# Output of a DFT surrogate for materials that may not exist (not calculations)

ML-r²SCAN gives ScGaO3 (space group R-3c) a bulk modulus of 204 GPa.
ML-r²SCAN+rVV10 predicts that TlBiS₂(0001) (space group P6₃/mmc, hexagonal) has an ionization potential of 4.41 eV.
ML-HSE gives MnTaSiO8 (space group C2221) a predicted band gap of 2.05 eV.
ML-r²SCAN+rVV10 with HSE06 band edges gives the cubic RuS₂(100)/orthorhombic SrGd₂O₄(001) heterojunction, lattice match 2 (remark: 4f levels left out) a valence offset (film less substrate) of 0.92 eV.
ML-r²SCAN+rVV10 with HSE06 band edges predicts that R-3m PtCoO2(0001) on Pnma BaCu2S2(001) (remark: this method failed a lab check) has an electron barrier of 1.47 eV.
ML-r²SCAN+rVV10 predicts that amorphous La37Ni27Al26Sc10 oxide (remark: a learned potential made the glass) has a Young's modulus of 94 GPa.
ML-r²SCAN predicts that NaDy2TlPb12O16 (space group Pm-3) (remark: without LO-TO splitting) has a highest zone-center phonon of 575 cm-1.
ML-r²SCAN predicts that Rb₅HoO₄(110) (space group Pmmn, orthorhombic) has a surface energy of 0.30 J/m2.
ML-r²SCAN with HSE06's shift predicts that Sn₂₁Ge₂₃Te₃₄S₂₂ glass (remark: a learned potential made the glass; this method failed a lab check) has a predicted Tauc gap of 0.63 eV.
ML-r²SCAN+rVV10 predicts that the Ir(111)/IrSi(011) interface (remark: this method failed a lab check) has a work of separation of 3.93 J/m².
ML-vdW-DF-cx predicts that Ti₁₆Mo₂C₃N₁₅ (space group Fd3̄m, cubic) has a formation energy of -1.66 eV/atom.
an ML model of a dielectric-dependent hybrid with spin–orbit coupling gives the NaSbO₃/PbHfO₃ heterojunction (substrate: NaNbO₃(001)) (remark: this method failed a lab check) an electron barrier from the first layer into the second of 1.26 eV.
ML-r²SCAN+rVV10 with HSE06 band edges predicts that I4/mcm Nb5Si3(110) on Pnma GeS(100) (remark: this method failed a lab check) has an electron barrier of 0.69 eV.
ML-r²SCAN predicts that the (100) surface of SiAu7 (space group I4/mmm) has a work function of 5.01 eV.
ML-r²SCAN with HSE06's shift predicts that amorphous W58La32Y10 oxide (remark: a learned potential made the glass; this method failed a lab check) has a predicted Tauc gap of 4.42 eV.
ML-r²SCAN gives Ca₃Np₃Al₃V₄O₂₈ (space group P3̄1c, trigonal) a hole mass of 6.2 m_e.